ML estimates for real and hypothetical materials (not first-principles results).

[ML-r2SCAN+rVV10] C₈H₁₂Cl₃As₅Os (space group C2/c): hole density-of-states effective mass = 9.4 mₑ
[ML-r2SCAN+rVV10] InSnS2Br (space group P-6): hole density-of-states effective mass = 2.48 mₑ
[ML-r2SCAN+rVV10] Cs₄Ag₂VAsTe₈ (space group P1̄): hole density-of-states effective mass = 2.84 mₑ
[ML-r²SCAN] NaAgAl₂S₄ (space group I4̄): hole density-of-states effective mass = 5.8 mₑ
[ML-r²SCAN] K₂CdCu₂O₄ (space group C2/m): hole density-of-states effective mass = 7.0 mₑ
[ML-r2SCAN+rVV10] Si14H18IClO3S (space group P-1): hole density-of-states effective mass = 4.9 mₑ
[ML-r²SCAN] Fe₂HgO₄ (space group I4₁/a): hole density-of-states effective mass = 5.8 mₑ
[ML-r2SCAN+rVV10] Cs₃YSc₂S₆ (space group C2/m): hole density-of-states effective mass = 1.72 mₑ
[ML-r2SCAN+rVV10] Lu(OH)₂Cl (space group P2₁/m): hole density-of-states effective mass = 2.36 mₑ
[ML-r2SCAN+rVV10] (C2H6OS)(CH2N2) (space group P-1): hole density-of-states effective mass = 7.7 mₑ
[ML-r2SCAN+rVV10] Ca₄NH₅ (space group P3̄m1): hole density-of-states effective mass = 4.6 mₑ
[ML-r²SCAN] Tb2B4O9 (space group P-1): hole density-of-states effective mass = 9.0 mₑ